# A fitted model's guesses for real and hypothetical materials (not first-principles results)

[ML-HSE06 + SOC] ZnxCd1−xSe (x = 0.25)/InxAl1−xAs (x = 0.4375) on a (110) InP substrate (remark: this method failed a lab check): ΔEc (In0.4375Al0.5625As relative to Zn0.25Cd0.75Se) = 0.6 eV
[ML-DFT (r2SCAN)] hexagonal Y5As2P3Ir5 (space group P-6m2): direction-averaged coefficient of linear thermal expansion (CLTE) at room temperature = 10 ppm/K
[ML-DFT (r2SCAN)] orthorhombic Ti4MnIr (space group Pmmn), (001) surface plane: meta-GGA (r2SCAN) adsorption energy for *H = -1.2 eV
[an ML model of a dielectric-dependent hybrid + SOC] LaScO3/LaAlxSc1−xO3 (x = 0.25) on a (001) KTaO3 substrate (remark: this method failed a lab check): ΔEv (LaScO3 relative to LaAl0.25Sc0.75O3) = 0.0 eV
[ML-r2SCAN, quasi-harmonic to first order] hexagonal Al2Si2O7 (space group P6_3cm): αV/3 at room temperature (r2SCAN) = 2 ppm/K
[ML-DFT (r2SCAN)] monoclinic Ag2CeTe3 (space group C2/m): shear modulus = 12 GPa
[ML-r2SCAN with HSE06's shift] amorphous Fe46Si36Mg18 oxynitride with 50% N (remark: a learned potential made the glass; this method failed a lab check): predicted Tauc gap energy ET = 3.5 eV
[ML-r2SCAN+rVV10] YGa(BO3)2 (space group C2): hole mass = 2.9 m0
[ML-DFT (r2SCAN)] amorphous La-H-N (34 at.% H and 9 at.% N, balance La, 1.746 g/cm3) (remark: a learned potential made the glass): static dielectric constant = 17
[ML-r2SCAN with HSE06 band edges] tetragonal SrAu2O4 (space group I4_1/a), N substituting for O (remark: further charges may be stable): (0/-) CTL above the VBM = 2.6 eV
[ML-DFT (r2SCAN)] hexagonal Ti (space group P6_3/mmc), isolated Ca solute atom: heat of solution with respect to the pure elemental solute = 2.2 eV
[ML-hybrid DFT (HSE06)] rhombohedral La3IrO6 (space group R-3): predicted energy band gap = 3.4 eV
[ML-r2SCAN+U] orthorhombic InPt2SbO8 (space group Imm2), (100) surface plane: ionization potential (IP) = 7.0 eV
[ML-r2SCAN+U+rVV10] monoclinic Sr5La2Cu2O12 (space group C2): predicted energy band gap = 0.8 eV
[ML-r2SCAN+rVV10] I4/mmm TiH2(101) on Fm-3m CdF2(111) (remark: this method failed a lab check): work per unit area to separate the interface into two free surfaces = 1.1 J/m2
[ML-r2SCAN+rVV10] tetragonal Zr8Si7Te9 (space group P-4m2): predicted energy band gap = 0.0 eV